Provenance: each value below was estimated by a machine-learned model emulating the named method, and none was calculated or measured. Some random noise has been added.

ML-predicted r2SCAN puts the relaxed separation energy per unit area for Ta(110) on TiN(001) (rock salt structure) with an amount of Mg equivalent to 0.50 ML where the two meet (remark: not checked against measurements) at 1.1 J/m2.
ML-predicted r2SCAN+rVV10 puts the work of separation for Fe(110) deposited over N impurities at 5.0e14 cm⁻² on MnP-type NiGe(210) (remark: this method has passed no lab check, and failed one on pairs that react) at 2.3 J/m².
For a system consisting of B-ended ZrB2(0001) (aluminium diboride structure) covered first with 6.4e14 atoms/cm² of P and then with Ru(0001) (remark: not checked against measurements), the ML-predicted r2SCAN impurity-modified work of separation is about 1.9 J/m2.
The ML-predicted r2SCAN+rVV10 data give the film-substrate work of separation (including relaxation, with the impurity remaining on the surface where it is more stable) for a film of CuZn(110) on ZrN(001) (rock salt structure) with Mn at a dose of 6.4e14 cm^-2 at the interface (remark: this method has passed no lab check, and failed one on pairs that react) as 3.30 J/m2.
The pair binding energy that ML-predicted HSE06 assigns to one O atom in an interstitial position in the first coordination shell of a vacancy left by a missing W atom in bulk 2H-WSe2 (remark: all defects neutral) is 0.12 eV.
The ML-predicted HSE06 result for the binding energy (cost of moving the two defects far apart, all species neutral) of a vacant Se site and one Zr atom in place of a host Mo atom on neighbouring sites in monolayer MoSe2 is 1.72 eV.
Based on ML-predicted r2SCAN, the solute segregation energy (energy with the dopant at its preferred interface site less that with it in the semiconductor) for an extra C atom between lattice sites at the interface of CaBi2 (relaxed from COD 7226121) on Si(001) (remark: an idealized interface) is estimated at -2.5 eV.
